Estimates, from a fitted model

Each compound, then its ML-estimated fundamental band gap [eV]
Li6Tb4Sn3S3O24 4.83
Er0.2Ho0.8HSe 1.94
Pb0.9Sr0.1O 2.39
SrTi(NbO4)2 3.30
Ba3Ta5S14N 1.34
Ba3O4 3.10
Al6Ge2Mg3Se14 2.62
CsHg0.2Zn0.8SbSe3 1.78
Ge0.7Si0.3O2 [P3221] 6.30
CrBr1.2Cl1.8 1.87
Ca2TmTaO6 4.65
Al2Se0.3S2.7 3.72
SrMgSnSe3.97Pd0.03 1.94
NiSbBrO2 2.42
Sr0.04Ca2.96MnZnO6 2.58
As2WO7 3.45